crystal; space group; method; remark; result
crystalline Mo3WN4/amorphous Al2O3; -; ML-DFT (r2SCAN); a learned potential made the glass; unrelaxed work of separation 1.68 J/m²
MnV2Ge; Ama2, orthorhombic; ML-DFT (r2SCAN); -; shear modulus 107 GPa